Estimates, from a fitted model

Columns: ML-estimated static dielectric constant; ML-estimated bulk modulus [GPa]
B2 Ca1 O6 Ti1, 13.6 120
Pr6Ho4Fe3Co3O24, 21.6 157
Eu1 La1 O3, 23.8 127
Ca1 Nb4 O11, 40.7 167
CaTb4As3BrO14, 11.1 117
Bi2 Br9 K3 (P-3m1, No. 164), 13.0 13.5
PbSn0.7Ti0.3O3, 328 106
Cl1 Ga1 O2 (I-42d, No. 122), 6.9 35.8
Hf3 O8 Pt1, 17.7 215
K3InAs2, 11.3 20.7
Zn0.94Mn0.06Te, 10.4 49.3
Ge4 Mg3 Nb6 O26, 18.1 172
Ba2YbNb0.9V0.1Ce0.018O6.036, 33.9 135
PbTi0.34Hf0.66O3, 205 106
Sr0.94ZrCa0.06O3, 36.1 154
O11 Ru2 Sr5, 17.0 113
Fe0.94In0.06S, 18.7 56
Al1 Pd1 S13 Y7, 14.8 77
Ga0.26Sc0.74N, 36.7 198
calcium selenite, 9.1 61
B5 Be2 La1 O11, 7.3 115
Pb3CuIrO6, 27.5 83
Lu3 O7 V1, 17.6 146
SrHf0.7Ti0.3O3, 48.2 157